Mo1 O6 Y1 Zn2 in Pc | ML-HSE06 hybrid DFT | estimated band gap: 1.75 eV
TaSi in P213 | ML-DFT-LDA | modulus of rigidity (G): 108 GPa
La1 Pt1 Zn1 in P-62m | ML-r2SCAN meta-GGA | estimated band gap: 0.00 eV
C1 Ga1 Ta2 in R-3m | ML-r2SCAN meta-GGA (remark: without LO-TO splitting) | highest-frequency Γ mode without LO–TO splitting: 643 1/cm
a-Si<sub>18.7</sub>Ti<sub>14.7</sub>O<sub>66.7</sub> | ML-r²SCAN+rVV10 (remark: a learned potential made the glass) | mass density: 2.76 g/cm^3
CoClSe<sub>4</sub> (2L) | ML-r²SCAN+rVV10 (remark: this method failed a lab check) | work of separation: 0.321 J/m2
Li1 Mo3 Rb1 S10 in Pnma, Li vacancy migration, ion charge: 1, path: the easiest | ML-HSE06 on a learned potential's paths | migration energy: 0.86 eV
O4 Tl1 W1 in P4/nbm | ML-HSE06 hybrid DFT | high-frequency dielectric constant: 4.39
CaCrF4 in I4/mcm, at 300 K | ML-r²SCAN+U | κ<sub>L</sub> (isotopically pure): 4.9 W m⁻¹ K⁻¹
Bi<sub>2</sub>Se<sub>3</sub> monolayer in contact with NiTe<sub>2</sub> | ML-r²SCAN+rVV10 with HSE06 band edges (remark: this method failed a lab check) | n-type barrier height: -0.62 eV
ordered Cs<sub>2.5</sub>K<sub>0.5</sub>HI<sub>2</sub> in R-3m | ML-r²SCAN and r²SCAN+rVV10 | static ε<sub>r</sub>: 5.74
Be1 Se1 in R3m, V<sub>Be</sub> defect | ML-r²SCAN+rVV10 with HSE06 band edges (remark: further charges may be stable) | acceptor level (-1/0) above E<sub>v</sub>: 0.74 eV